Estimates for ideal, clean interfaces

When a cubic Ta₃Al₂C(110)/cubic BaZrO₃(110) junction is calculated with estimated r2SCAN+rVV10 (remark: this method failed a lab check: work of separation), the W_sep is 1.9 J/m^2.

We ran estimated r2SCAN+rVV10 on an orthorhombic CaAg(010)/monoclinic CoGe(110) junction and found that its W_sep is 2.1 J/m^2.

When the FeSi-structured CoSi(110)/V(110) interface is calculated with estimated r2SCAN+rVV10 (remark: this method has passed no lab check, and failed one on pairs that react), the W_sep is 4.4 J/m^2.

We ran estimated r2SCAN+rVV10 on a hexagonal YSi₂(101̄1)/tetragonal Fe₂B(001) junction and found that its W_sep is 3.3 J/m^2.

We ran estimated r2SCAN+rVV10 on a B2 YbIn(110)/3C-Ag(111) junction and found that its W_sep is 2 J/m^2.

When an orthorhombic NiGe(001)/cubic BaTe(100) junction is calculated with estimated r2SCAN+rVV10 (remark: this method failed a lab check: work of separation), the W_sep is 0.7 J/m^2.

When a tetragonal BaNb₄O₆(001)/monoclinic Ga₂O₃(100) junction is calculated with estimated r2SCAN+rVV10 (remark: this method failed a lab check: work of separation), the W_sep is 1.7 J/m^2.

We ran estimated r2SCAN+rVV10 on a Mn5Si3-type Y₅Si₃(101̄0)/cubic GaSb(110) junction (remark: this method failed a lab check: work of separation) and found that its W_sep is 2 J/m^2.